These calculated values have been blurred a little, so none is exact

silicon, H_i interstitial beside a vacant Si site / approximate HSE06 / energy gain upon v_Si(-1) + H_i(+1) → v_Si–H_i(0) 2.24 eV